compound	method	remark	result
SrAlSiON glass (19.4 at.% Sr, 14.1 at.% Al, 10.6 at.% Si, 44.8 at.% O and 11.2 at.% N)	ML-DFT (r2SCAN)	a learned potential made the glass	estimated gap with tail states 2.9 eV
Sb-Se-Si-Te glass (22 at.% Se, 20 at.% Si and 9 at.% Te, balance Sb)	ML-hybrid DFT (HSE06)	a learned potential made the glass	estimated gap without tail states 1.4 eV
As-Se-Ga glass (17 at.% Se and 5 at.% Ga, balance As)	ML-r²SCAN+D3	a learned potential made the glass	estimated gap without tail states 1.3 eV
amorphous Se93Ti7 oxide	ML-DFT (r2SCAN)	a learned potential made the glass	estimated gap with tail states 2.9 eV
amorphous Sc41Al33Si26 oxide	ML-hybrid DFT (HSE06)	a learned potential made the glass	estimated gap with tail states 5.5 eV
strontium silicon titanium oxide glass (Si/(Sr+Si+Ti) = 0.36, Ti/(Sr+Si+Ti) = 0.25)	ML-hybrid DFT (HSE06)	a learned potential made the glass	estimated gap with tail states 4.7 eV
amorphous Mg55Si45 oxynitride with 16% N	ML-DFT (r2SCAN)	a learned potential made the glass	estimated gap with tail states 3.4 eV
amorphous La44Si35Ti21 oxynitride with 23% N	ML-DFT (r2SCAN)	a learned potential made the glass	estimated gap with tail states 2.7 eV
amorphous La57Si31Sc12 oxide	ML-DFT (r2SCAN)	a learned potential made the glass	estimated gap with tail states 4.3 eV
amorphous As64Y36 oxide	ML-hybrid DFT (HSE06)	a learned potential made the glass	estimated gap with tail states 4.7 eV
lanthanum silicon titanium oxide glass (Si/(La+Si+Ti) = 0.38, Ti/(La+Si+Ti) = 0.1)	ML-DFT (r2SCAN)	a learned potential made the glass	estimated gap with tail states 3.8 eV
silicon yttrium aluminum oxide glass (Y/(Si+Y+Al) = 0.41, Al/(Si+Y+Al) = 0.11)	ML-DFT (r2SCAN)	a learned potential made the glass	estimated gap with tail states 4.6 eV
Se-Ge-As-Si glass (29 at.% Ge, 24 at.% As and 10 at.% Si, balance Se)	ML-r²SCAN+D3	a learned potential made the glass	estimated gap without tail states 1.4 eV
YSiTaON glass (16.4 at.% Y, 13.8 at.% Si, 8 at.% Ta, 40.8 at.% O and 21 at.% N)	ML-DFT (r2SCAN)	a learned potential made the glass	estimated gap with tail states 3.0 eV
SiSrON glass (26.6 at.% Si, 14.3 at.% Sr, 42.6 at.% O and 16.6 at.% N)	ML-hybrid DFT (HSE06)	a learned potential made the glass	estimated gap with tail states 4.2 eV
S-Ga glass (23 at.% Ga, balance S)	ML-r²SCAN+D3	a learned potential made the glass	estimated gap without tail states 1.7 eV
amorphous Sb17Si8Te54Ge21	ML-hybrid DFT (HSE06)	a learned potential made the glass	estimated gap without tail states 1.3 eV
S-As-Si glass (19 at.% As and 5 at.% Si, balance S)	ML-r²SCAN+D3	a learned potential made the glass	estimated gap without tail states 2.3 eV
S-Ge-Ga glass (27 at.% Ge and 14 at.% Ga, balance S)	ML-hybrid DFT (HSE06)	a learned potential made the glass	estimated gap without tail states 2.7 eV
GeTiMgON glass (26.8 at.% Ge, 5 at.% Ti, 3.9 at.% Mg, 57.9 at.% O and 6.4 at.% N)	ML-hybrid DFT (HSE06)	a learned potential made the glass	estimated gap with tail states 3.9 eV
S-Si-As glass (31 at.% Si and 17 at.% As, balance S)	ML-hybrid DFT (HSE06)	a learned potential made the glass	estimated gap without tail states 3.1 eV
amorphous Al66Ge34 oxide	ML-hybrid DFT (HSE06)	a learned potential made the glass	estimated gap with tail states 4.9 eV
Se-Si-As-Ge glass (13 at.% Si, 11 at.% As and 10 at.% Ge, balance Se)	ML-hybrid DFT (HSE06)	a learned potential made the glass	estimated gap without tail states 2.5 eV
AlLaON glass (24.8 at.% Al, 17.2 at.% La, 48.2 at.% O and 9.9 at.% N)	ML-hybrid DFT (HSE06)	a learned potential made the glass	estimated gap with tail states 4.0 eV